Machine-learning estimates, not calculations

Within ML-r2SCAN+rVV10, body-centered cubic Li(110) on hexagonal ZnS(10-10) (remark: this method failed a lab check: work of separation) is found to have a work of separation W_sep of 1.3 J m⁻².